Estimated by a model fitted to DFT

Q: What does ML-r2SCAN+rVV10 give for orthorhombic Ir2Si(001) on top of monoclinic TaTe2(20-1)?
A: The work of separation (WoS) is 1.06 J/m².

Q: What does ML-r2SCAN+rVV10 give for N-terminated ε-Fe2N-structured Ta2N(0001) covered by Co(0001) (remark: this method has passed no lab check, and failed one on pairs that react)?
A: The interfacial cleavage energy is 2.94 J/m².

Q: What does ML-r2SCAN+rVV10 give for P-3m1 Mg3Nb6O11(0001) on Pnnm FeAs2(001)?
A: The work of separation (WoS) is 1.43 J/m².

Task: estimate the ML-r2SCAN+rVV10 result for scheelite-structured BaWO4(101) covered by RuAl(110) (remark: this method failed a lab check: a work of adhesion's change between two substrates).
Answer: interfacial cleavage energy 0.54 J/m²